ML estimates for materials that may not exist.

Task: estimate the ML-r2SCAN meta-GGA result for Al₆C₃NiY (Fmm2, No. 42).
Answer: formation enthalpy -0.33 eV per atom

Q: What does ML-r2SCAN meta-GGA give for Ca₆KSr₆ (I4/mmm, No. 139)?
A: The bulk resistivity at room temperature is 23.7 micro-ohm cm.